Learned estimates of DFT results for real and hypothetical materials (not calculations).

## GaAs<sub>1−x</sub>Sb<sub>x</sub> (x = 0.125)/In<sub>0.375</sub>Al<sub>0.625</sub>As<sub>0.75</sub>Sb<sub>0.25</sub>, coherently strained to (001)-oriented GaAs
ML-HSE06 + SOC results
remark: this method failed a lab check
barrier height for holes going from GaAs<sub>0.875</sub>Sb<sub>0.125</sub> to In<sub>0.375</sub>Al<sub>0.625</sub>As<sub>0.75</sub>Sb<sub>0.25</sub>: -0.04 eV

## CdSe<sub>1−x</sub>Te<sub>x</sub> (x = 0.8125)/In<sub>0.25</sub>Al<sub>0.5625</sub>Ga<sub>0.1875</sub>As<sub>0.25</sub>Sb<sub>0.75</sub>, coherently strained to (001)-oriented CdS<sub>0.1875</sub>Te<sub>0.8125</sub>
ML-HSE06 + SOC results
remark: this method failed a lab check
barrier height for holes going from CdSe<sub>0.1875</sub>Te<sub>0.8125</sub> to In<sub>0.25</sub>Al<sub>0.5625</sub>Ga<sub>0.1875</sub>As<sub>0.25</sub>Sb<sub>0.75</sub>: -0.56 eV

## In<sub>0.0625</sub>Al<sub>0.0625</sub>Ga<sub>0.875</sub>Sb/Hg<sub>x</sub>Mg<sub>1−x</sub>S (x = 0.625), coherently strained to (110)-oriented InAs
ML-HSE06 + SOC results
remark: this method failed a lab check
barrier height for holes going from In<sub>0.0625</sub>Al<sub>0.0625</sub>Ga<sub>0.875</sub>Sb to Hg<sub>0.625</sub>Mg<sub>0.375</sub>S: 1.53 eV

## Hg<sub>0.0625</sub>Zn<sub>0.1875</sub>Mg<sub>0.75</sub>S<sub>0.625</sub>Te<sub>0.375</sub>/In<sub>0.6875</sub>Ga<sub>0.3125</sub>As<sub>0.5</sub>P<sub>0.5</sub>, coherently strained to (001)-oriented InP
ML-HSE06 + SOC results
remark: this method failed a lab check
barrier height for holes going from Hg<sub>0.0625</sub>Zn<sub>0.1875</sub>Mg<sub>0.75</sub>S<sub>0.625</sub>Te<sub>0.375</sub> to In<sub>0.6875</sub>Ga<sub>0.3125</sub>As<sub>0.5</sub>P<sub>0.5</sub>: -0.57 eV

## GaSb/In<sub>x</sub>Al<sub>1−x</sub>As (x = 0.25), coherently strained to (001)-oriented InAs<sub>0.5625</sub>P<sub>0.4375</sub>
ML-HSE06 + SOC results
remark: this method failed a lab check
barrier height for holes going from GaSb to In<sub>0.25</sub>Al<sub>0.75</sub>As: 0.97 eV

## Hg<sub>0.375</sub>Cd<sub>0.125</sub>Mg<sub>0.5</sub>S/GaP<sub>1−x</sub>Sb<sub>x</sub> (x = 0.25), coherently strained to (110)-oriented Ge<sub>0.9</sub>Sn<sub>0.1</sub>
ML-HSE06 + SOC results
remark: this method failed a lab check
barrier height for holes going from Hg<sub>0.375</sub>Cd<sub>0.125</sub>Mg<sub>0.5</sub>S to GaP<sub>0.75</sub>Sb<sub>0.25</sub>: -1.59 eV

## InP/In<sub>0.1875</sub>Al<sub>0.75</sub>Ga<sub>0.0625</sub>As<sub>0.9375</sub>Sb<sub>0.0625</sub>, coherently strained to (110)-oriented InP
ML-HSE06 + SOC results
remark: this method failed a lab check
barrier height for holes going from InP to In<sub>0.1875</sub>Al<sub>0.75</sub>Ga<sub>0.0625</sub>As<sub>0.9375</sub>Sb<sub>0.0625</sub>: -0.24 eV

## InAs/InP0.875Sb0.125 on GaSb(001)
ML-HSE06 + SOC results
remark: this method failed a lab check
barrier height for holes going from InAs to InP<sub>0.875</sub>Sb<sub>0.125</sub>: 0.05 eV

## Zn<sub>x</sub>Mg<sub>1−x</sub>S (x = 0.4375)/AlAs<sub>1−x</sub>P<sub>x</sub> (x = 0.4375), coherently strained to (001)-oriented InP
ML-HSE06 + SOC results
remark: this method failed a lab check
barrier height for holes going from Zn<sub>0.4375</sub>Mg<sub>0.5625</sub>S to AlAs<sub>0.5625</sub>P<sub>0.4375</sub>: -1.36 eV

## GaP/GaAs<sub>1−x</sub>P<sub>x</sub> (x = 0.5625), coherently strained to (110)-oriented GaP
ML-HSE06 + SOC results
remark: this method failed a lab check
barrier height for holes going from GaP to GaAs<sub>0.4375</sub>P<sub>0.5625</sub>: -0.38 eV

## In0.5Ga0.5P/Zn0.9375Mg0.0625Se on GaAs(001)
ML-HSE06 + SOC results
remark: this method failed a lab check
barrier height for holes going from In<sub>0.5</sub>Ga<sub>0.5</sub>P to Zn<sub>0.9375</sub>Mg<sub>0.0625</sub>Se: 0.45 eV

## In<sub>0.1875</sub>Ga<sub>0.8125</sub>As<sub>0.5625</sub>P<sub>0.4375</sub>/Hg<sub>x</sub>Mg<sub>1−x</sub>S (x = 0.125), coherently strained to (001)-oriented InAs<sub>0.156</sub>P<sub>0.844</sub>
ML-HSE06 + SOC results
remark: this method failed a lab check
barrier height for holes going from In<sub>0.1875</sub>Ga<sub>0.8125</sub>As<sub>0.5625</sub>P<sub>0.4375</sub> to Hg<sub>0.125</sub>Mg<sub>0.875</sub>S: 1.77 eV

## Zn0.5625Mg0.4375Te/Cd0.6875Mg0.3125Te on CdTe(001)
ML-HSE06 + SOC results
remark: this method failed a lab check
barrier height for holes going from Zn<sub>0.5625</sub>Mg<sub>0.4375</sub>Te to Cd<sub>0.6875</sub>Mg<sub>0.3125</sub>Te: 0.05 eV

## In<sub>x</sub>Ga<sub>1−x</sub>As (x = 0.6875)/In<sub>0.5</sub>Al<sub>0.5</sub>As<sub>0.75</sub>Sb<sub>0.25</sub>, coherently strained to (001)-oriented InAs
ML-HSE06 + SOC results
remark: this method failed a lab check
barrier height for holes going from In<sub>0.6875</sub>Ga<sub>0.3125</sub>As to In<sub>0.5</sub>Al<sub>0.5</sub>As<sub>0.75</sub>Sb<sub>0.25</sub>: 0.06 eV

## In<sub>0.625</sub>Al<sub>0.375</sub>As<sub>0.875</sub>Sb<sub>0.125</sub>/In<sub>x</sub>Ga<sub>1−x</sub>As (x = 0.25), coherently strained to (110)-oriented GaSb
ML-HSE06 + SOC results
remark: this method failed a lab check
barrier height for holes going from In<sub>0.625</sub>Al<sub>0.375</sub>As<sub>0.875</sub>Sb<sub>0.125</sub> to In<sub>0.25</sub>Ga<sub>0.75</sub>As: -0.20 eV

## In0.8125Al0.1875As0.1875P0.8125/In0.1875Ga0.8125As0.5Sb0.5 on InP(001)
ML-HSE06 + SOC results
remark: this method failed a lab check
barrier height for holes going from In<sub>0.8125</sub>Al<sub>0.1875</sub>As<sub>0.1875</sub>P<sub>0.8125</sub> to In<sub>0.1875</sub>Ga<sub>0.8125</sub>As<sub>0.5</sub>Sb<sub>0.5</sub>: -0.87 eV

## AlP<sub>1−x</sub>Sb<sub>x</sub> (x = 0.9375)/Al<sub>x</sub>Ga<sub>1−x</sub>Sb (x = 0.75), coherently strained to (001)-oriented AlSb
ML-HSE06 + SOC results
remark: this method failed a lab check
barrier height for holes going from AlP<sub>0.0625</sub>Sb<sub>0.9375</sub> to Al<sub>0.75</sub>Ga<sub>0.25</sub>Sb: -0.13 eV

## Hg<sub>0.375</sub>Cd<sub>0.25</sub>Mg<sub>0.375</sub>S/InAs<sub>1−x</sub>P<sub>x</sub> (x = 0.5), coherently strained to (001)-oriented MgSe
ML-HSE06 + SOC results
remark: this method failed a lab check
barrier height for holes going from Hg<sub>0.375</sub>Cd<sub>0.25</sub>Mg<sub>0.375</sub>S to InAs<sub>0.5</sub>P<sub>0.5</sub>: -1.08 eV

## Al0.5Ga0.5As0.125Sb0.875/In0.875Ga0.125As0.8125Sb0.1875 on InP(001)
ML-HSE06 + SOC results
remark: this method failed a lab check
barrier height for holes going from Al<sub>0.5</sub>Ga<sub>0.5</sub>As<sub>0.125</sub>Sb<sub>0.875</sub> to In<sub>0.875</sub>Ga<sub>0.125</sub>As<sub>0.8125</sub>Sb<sub>0.1875</sub>: 0.20 eV

## In0.5625Ga0.4375As/In0.625Al0.25Ga0.125As0.8125P0.1875 on GaAs(001)
ML-HSE06 + SOC results
remark: this method failed a lab check
barrier height for holes going from In<sub>0.5625</sub>Ga<sub>0.4375</sub>As to In<sub>0.625</sub>Al<sub>0.25</sub>Ga<sub>0.125</sub>As<sub>0.8125</sub>P<sub>0.1875</sub>: 0.22 eV

## In0.125Al0.625Ga0.25N/In0.1875Al0.1875Ga0.625N on Mg0.0625Zn0.9375O(0001)
ML-HSE06 + SOC results
remark: this method failed a lab check
barrier height for holes going from In<sub>0.125</sub>Al<sub>0.625</sub>Ga<sub>0.25</sub>N to In<sub>0.1875</sub>Al<sub>0.1875</sub>Ga<sub>0.625</sub>N: -0.29 eV

## GaAs0.1875P0.8125/GaAs on GaAs(110)
ML-HSE06 + SOC results
remark: this method failed a lab check
barrier height for holes going from GaAs<sub>0.1875</sub>P<sub>0.8125</sub> to GaAs: -0.25 eV

## In<sub>x</sub>Ga<sub>1−x</sub>As (x = 0.625)/In<sub>x</sub>Ga<sub>1−x</sub>P (x = 0.75), coherently strained to (001)-oriented AlAs<sub>0.625</sub>Sb<sub>0.375</sub>
ML-HSE06 + SOC results
remark: this method failed a lab check
barrier height for holes going from In<sub>0.625</sub>Ga<sub>0.375</sub>As to In<sub>0.75</sub>Ga<sub>0.25</sub>P: 0.42 eV

## InAs<sub>1−x</sub>P<sub>x</sub> (x = 0.8125)/GaAs, coherently strained to (001)-oriented Zn<sub>0.625</sub>Cd<sub>0.375</sub>Se
ML-HSE06 + SOC results
remark: this method failed a lab check
barrier height for holes going from InAs<sub>0.1875</sub>P<sub>0.8125</sub> to GaAs: -0.36 eV